Estimated by a model fitted to DFT

Formula & Method & Remark & Result \\
\hline
cubic Al(100)/cubic FeNi3(100) stack & estimated r2SCAN+rVV10 & - & work of separation per unit area 4.6 J m-2 \\
tetragonal YB4(100)/cubic Mo3Ge(111) stack & estimated r2SCAN+rVV10 & - & work of separation per unit area 3.3 J m-2 \\
trigonal Sc2C(10-10)/orthorhombic Cr3C2(001) stack & estimated r2SCAN+rVV10 & - & work of separation per unit area 3.1 J m-2 \\
Cd(0001) on HfSi(111) (FeB structure) & estimated r2SCAN+rVV10 & this method has passed no lab check, and failed one on pairs that react & interface separation energy 1.6 J m-2 \\
cubic YSb(100)/cubic NdSe(100) stack & estimated r2SCAN+rVV10 & - & work of separation per unit area 1.3 J m-2 \\
tetragonal CaWO4(001)/4H SiC(11-20) stack & estimated r2SCAN+rVV10 & - & work of separation per unit area 2.4 J m-2 \\
cubic NdCd(100)/monoclinic Li3TaO4(001) stack & estimated r2SCAN+rVV10 & this method failed a lab check: work of separation & work of separation per unit area 1.3 J m-2 \\
hexagonal CaIn2P2(0001)/cubic Tl2PtCl6(111) stack & estimated r2SCAN+rVV10 & - & work of separation per unit area 1.1 J m-2 \\
cubic YNi2(110)/orthorhombic Rh2S3(001) stack & estimated r2SCAN+rVV10 & this method failed a lab check: work of separation & work of separation per unit area 3.4 J m-2 \\
R-3c Ni3C(01-12) on P-3m1 CaI2(0001) & estimated r2SCAN+rVV10 & this method failed a lab check: work of separation & work of separation per unit area 0.5 J m-2 \\
Pm-3m LaMg(100) on F-43m CdTe(110) & estimated r2SCAN+rVV10 & this method failed a lab check: work of separation & work of separation per unit area 1.7 J m-2 \\
cubic LaRh2(110)/cubic Au(111) stack & estimated r2SCAN+rVV10 & - & work of separation per unit area 3 J m-2 \\
R-3m Ba2NF(01-12) on R-3m Bi2Se3(0001) & estimated r2SCAN+rVV10 & - & work of separation per unit area 0.6 J m-2 \\
I-42d AgAlSe2(110) on I-42d AgGaSe2(110) & estimated r2SCAN+rVV10 & - & work of separation per unit area 0.9 J m-2 \\
tetragonal InGaSb2(100) [zincblende (110)]/cubic ScPtSb(110) stack & estimated r2SCAN+rVV10 & - & work of separation per unit area 1.8 J m-2 \\
rhombohedral Pt2Te3(0001)/tetragonal CaCrO4(100) stack & estimated r2SCAN+rVV10 & this method failed a lab check: work of separation & work of separation per unit area 0.3 J m-2 \\